Estimates for ideal, clean interfaces

crystal  method  remark  work of separation [J/m²]
monoclinic Nb2Se3(10-1)/cubic perovskite potassium tantalate (110)  estimated r²SCAN+rVV10  this method failed a lab check: work of separation  0.64
α-Co2Si(100)/cubic antiperovskite Na3OCl(100)  estimated r²SCAN+rVV10  this method failed a lab check: work of separation  2.14
cubic Cu3Au(110)/A15 tungsten(110)  estimated r²SCAN+rVV10  -  4.72
hexagonal zirconium(0001)/tetragonal copper gallium sulfide (101)  estimated r²SCAN+rVV10  this method failed a lab check: work of separation  2.61